# Machine-learning estimates for possibly hypothetical materials (not simulated directly)

According to ML-r2SCAN, ZrTi2In2 in P4/mbm, No. 127 has a mean sound speed of 3.0 km/s.

According to ML-r2SCAN, SrLaBiO4 in Imma, No. 74 has a mean sound speed of 2.3 km/s.

According to ML-r2SCAN, SrAgSbTe3As2 in Cc, No. 9 has a mean sound speed of 1.7 km/s.

At the ML-r2SCAN level, Ru(TeO3)2 in P21/c, No. 14 shows a mean sound speed of 2.1 km/s.

At the ML-r2SCAN+rVV10 level, Po2O2(TeO3) in Aem2, No. 39 shows a mean sound speed of 2.1 km/s.

According to ML-r2SCAN+rVV10, C5Cl3CuIN3S in P21/c has a mean sound speed of 1.6 km/s.

According to ML-r2SCAN+rVV10, Sr2TeF2 in P-3m1, No. 164 has a mean sound speed of 2.7 km/s.

According to ML-r2SCAN, Sr4YZr5OsN10 in C2/m, No. 12 has a mean sound speed of 4.5 km/s.